Machine-learning estimates, not calculations

Task: estimate the surrogate r2SCAN+rVV10 result for an orthorhombic SrZnO2(001)/columbite-type MgNb2O6(100) stack.
Answer: W_sep 1.66 J m-2

Task: estimate the surrogate r2SCAN+rVV10 result for Fm-3m YB12(110) on Ama2 Sr2GeSe4(100) (remark: this method failed a lab check: work of separation).
Answer: W_sep 1.15 J m-2

Q: What does surrogate r2SCAN+rVV10 give for a β-Co(100)/A15 Nb3Au(100) stack?
A: The W_sep is 4.01 J m-2.

Task: estimate the surrogate r2SCAN+rVV10 result for a hexagonal LaSeF(10-10)/chalcopyrite MgGeAs2(001) stack.
Answer: W_sep 0.79 J m-2

Task: estimate the surrogate r2SCAN+rVV10 result for a cubic LuRh2(100)/cubic Cu3Au(110) stack.
Answer: W_sep 3.71 J m-2

Task: estimate the surrogate r2SCAN+rVV10 result for Im-3m Li(110) on Pmmn Cu3Ge(100).
Answer: W_sep 1.91 J m-2

Q: What does surrogate r2SCAN+rVV10 give for R3m NiS(11-20) on Pm-3m TiIr3(110)?
A: The W_sep is 2.97 J m-2.

Q: What does surrogate r2SCAN+rVV10 give for a tetragonal TiAl(101)/P-Ti3AlC(111) stack?
A: The W_sep is 4.93 J m-2.